Properties predicted by machine learning for materials that may not exist.

[ML-r²SCAN] Zn10Si10Sb6As5P9 in P21/c, at 300 K: phonon thermal conductivity of the isotopically pure crystal = 11.8 W/mK
[ML-r²SCAN] LaCuO2 in Pnma: mean κ_lat at room temperature with no phonon–isotope scattering (r2SCAN phonon BTE) = 4.3 W/mK
[ML-r²SCAN] Ag3TaTe4 in Fmm2: mean κ_lat at room temperature with no phonon–isotope scattering (r2SCAN phonon BTE) = 0.76 W/mK
[ML-r²SCAN+rVV10] Cs2PtSe2 in Immm, at 300 K: phonon thermal conductivity of the isotopically pure crystal = 2.41 W/mK
[ML-r²SCAN] CsZnAlP2 in Cccm, temperature: 300: mean κ_lat at room temperature with no phonon–isotope scattering (r2SCAN phonon BTE) = 2.96 W/mK
[ML-r²SCAN] Ba3MoO6 in R-3, evaluated at temperature T = 300 K: phonon thermal conductivity of the isotopically pure crystal = 2.67 W/mK
[ML-r²SCAN] Sc4Al6Cd2Sb18O41 in C2, temperature: 300: mean κ_lat at room temperature with no phonon–isotope scattering (r2SCAN phonon BTE) = 1.69 W/mK
[ML-r²SCAN] AuGaO2 in P63/mmc, at 300 K: phonon thermal conductivity of the isotopically pure crystal = 24.5 W/mK
[ML-r²SCAN] CaO3 in Pbcm, evaluated at temperature T = 300 K: phonon thermal conductivity of the isotopically pure crystal = 3.9 W/mK
[ML-r²SCAN+U] Sr3Fe3SbHf2O14 in P321, at 300 K: phonon thermal conductivity of the isotopically pure crystal = 1.21 W/mK
[ML-r²SCAN+D4] YSbO3 in R-3: mean κ_lat at room temperature with no phonon–isotope scattering (r2SCAN phonon BTE) = 7.7 W/mK
[ML-r²SCAN] Ba2MgAsP in C2/m: mean κ_lat at room temperature with no phonon–isotope scattering (r2SCAN phonon BTE) = 1.69 W/mK